Predictions of a model fitted to DFT for materials that may not exist (not first-principles results).

We ran ML-r2SCAN with HSE06 band edges on O<sub>i</sub> in trigonal BaZr<sub>4</sub>TeO<sub>12</sub> (space group P321) (remark: further charges may be stable) and found that its (+/0) donor level above the valence band is 1.35 eV.
We ran ML-HSE06 on F<sub>S</sub> in tetragonal Lu<sub>2</sub>S<sub>3</sub> (space group P4<sub>2</sub>nm) (remark: further charges may be stable) and found that its (+/0) donor level above the valence band is 2.09 eV.
When V<sub>F</sub> in rhombohedral ZnSnF<sub>6</sub> (space group R-3) is calculated with ML-HSE06 (remark: further charges may be stable), the (+/0) donor level above the valence band is 4.78 eV.
We ran ML-r2SCAN with HSE06 band edges on Co on Ti's site in Ca2Ti3O8 (space group C2/m) (remark: further charges may be stable) and found that its (+/0) donor level above the valence band is 1.07 eV.
We ran ML-DD-RSH-CAM on V<sub>N</sub> in triclinic C<sub>20</sub>H<sub>6</sub>F<sub>8</sub>N<sub>6</sub>O<sub>6</sub> (space group P-1) (remark: further charges may be stable) and found that its (+/0) donor level above the valence band is 0.95 eV.
We ran ML-HSE06 on In on Sn's site in BaCaSn (space group Pnma) (remark: further charges may be stable) and found that its (+/0) donor level above the valence band is 0.07 eV.
When H<sub>i</sub> in tetragonal MgHgCd<sub>2</sub>Se<sub>4</sub> (space group I-42m) is calculated with ML-r2SCAN+rVV10 with HSE06 band edges (remark: further charges may be stable), the (+/0) donor level above the valence band is 1.58 eV.
We ran ML-HSE06 on S<sub>Cd</sub> in orthorhombic ordered Zn<sub>0.5</sub>Cd<sub>0.5</sub>S (space group Pmn2<sub>1</sub>) (remark: further charges may be stable) and found that its (+/0) donor level above the valence band is 0.65 eV.
We ran ML-HSE06 on F<sub>O</sub> in tetragonal K<sub>2</sub>SrP<sub>4</sub>O<sub>12</sub> (space group I-4) (remark: further charges may be stable) and found that its (+/0) donor level above the valence band is 4.74 eV.
We ran ML-r2SCAN with HSE06 band edges on S<sub>Sm</sub> in triclinic NdSm<sub>3</sub>Bi<sub>4</sub>Se<sub>3</sub>S<sub>9</sub> (space group P-1) (remark: further charges may be stable; 4f levels left out) and found that its (+/0) donor level above the valence band is 0.65 eV.
When Co<sub>La</sub> in trigonal LaBiHfO<sub>6</sub> (space group P312) is calculated with ML-HSE06 (remark: further charges may be stable), the (+/0) donor level above the valence band is 0.74 eV.
We ran ML-HSE06 on Ho<sub>Zn</sub> in trigonal ordered Mg<sub>0.2</sub>Zn<sub>0.8</sub>S (space group P3m1) (remark: further charges may be stable; 4f levels left out) and found that its (+/0) donor level above the valence band is 3.37 eV.
When N on O's site in Ga9Al7O24 (space group R3) is calculated with ML-HSE06 (remark: further charges may be stable), the (+/0) donor level above the valence band is 1.16 eV.
We ran ML-r2SCAN with HSE06 band edges on Ce on Sr's site in BaSr3O4 (space group Cmmm) (remark: further charges may be stable) and found that its (+/0) donor level above the valence band is 4.09 eV.
We ran ML-r2SCAN with HSE06 band edges on Ba<sub>i</sub> in monoclinic BaIn<sub>2</sub>O<sub>4</sub> (space group P2<sub>1</sub>/m) (remark: further charges may be stable) and found that its (+/0) donor level above the valence band is 3.76 eV.
When V<sub>P</sub> in hexagonal Na<sub>3</sub>P (space group P6<sub>3</sub>/mmc) is calculated with ML-HSE06 (remark: further charges may be stable), the (+/0) donor level above the valence band is 1.28 eV.
When interstitial Cu in SrF2 (space group Fm-3m) is calculated with ML-HSE06 (remark: further charges may be stable), the (+/0) donor level above the valence band is 6.87 eV.
We ran ML-HSE06 on H<sub>i</sub> in monoclinic LiCd<sub>2</sub>InS<sub>4</sub> (space group Cm) (remark: further charges may be stable) and found that its (+/0) donor level above the valence band is 2.11 eV.
We ran ML-HSE06 on H<sub>i</sub> in sulvanite-type Cu<sub>3</sub>TaTe<sub>4</sub> (remark: further charges may be stable) and found that its (+/0) donor level above the valence band is 0.55 eV.
We ran ML-HSE06 on Pt<sub>La</sub> in monoclinic La<sub>2</sub>O<sub>3</sub> (space group C2/m) (remark: further charges may be stable) and found that its (+/0) donor level above the valence band is 1.88 eV.
When Na<sub>i</sub> in cubic Si (space group Fd-3m) is calculated with ML-HSE06 (remark: further charges may be stable), the (+/0) donor level above the valence band is 1.11 eV.
We ran ML-r2SCAN with HSE06 band edges on Os<sub>Hf</sub> in triclinic ordered Hf<sub>0.25</sub>Zr<sub>0.75</sub>O<sub>2</sub> (space group P1) (remark: further charges may be stable) and found that its (+/0) donor level above the valence band is 2.26 eV.
We ran ML-HSE06 on Vac<sub>O</sub> in monoclinic RbVO(As<sub>2</sub>O<sub>7</sub>) (space group P2<sub>1</sub>/c) (remark: further charges may be stable) and found that its (+/0) donor level above the valence band is 2.18 eV.
When Mg on Ca's site in CaTiO3 (space group Imma) is calculated with ML-r2SCAN with HSE06 band edges (remark: further charges may be stable), the (+/0) donor level above the valence band is 0.74 eV.
When Ga<sub>P</sub> in monoclinic Hg<sub>3</sub>Ga<sub>2</sub>P<sub>4</sub> (space group C2/c) is calculated with ML-HSE06 (remark: further charges may be stable), the (+/0) donor level above the valence band is 0.24 eV.
When S<sub>Cu</sub> in rhombohedral K<sub>3</sub>CuS<sub>2</sub> (space group R-3c) is calculated with ML-HSE06 (remark: further charges may be stable), the (+/0) donor level above the valence band is 0.63 eV.
We ran ML-r2SCAN+rVV10 with HSE06 band edges on Se<sub>S</sub> in trigonal PdS<sub>2</sub> (space group P-3m1) (remark: further charges may be stable) and found that its (+/0) donor level above the valence band is 0.10 eV.
We ran ML-r2SCAN+rVV10 with HSE06 band edges on Li<sub>Sc</sub> in trigonal AgScS<sub>2</sub> (space group P3m1) (remark: further charges may be stable) and found that its (+/0) donor level above the valence band is 0.12 eV.
When B on Si's site in SrSiO3 (space group P-1) is calculated with ML-HSE06 (remark: further charges may be stable), the (+/0) donor level above the valence band is 0.77 eV.
When Si on Al's site in CuZn2AlSe4 (space group I-42m) is calculated with ML-r2SCAN+rVV10 with HSE06 band edges (remark: further charges may be stable), the (+/0) donor level above the valence band is 2.07 eV.
When Te<sub>Sb</sub> in trigonal Mg<sub>3</sub>Sb<sub>2</sub> is calculated with ML-r2SCAN+rVV10 with HSE06 band edges (remark: further charges may be stable), the (+/0) donor level above the valence band is 0.61 eV.